Machine-learning estimates, not calculations

germanium dioxide (GeO2) [#136], diffusion of interstitial Mn, rutile, 3+ charge state | estimated HSE06 | migration barrier 0.84 eV
wurtzite ZnO [P63mc], B on Zn's site next to Si on Zn's site | surrogate HSE06 | complex binding energy (B_Zn^• + Si_Zn^•• → (B_Zn–Si_Zn)^•••, isolated defects minus complex) -0.72 eV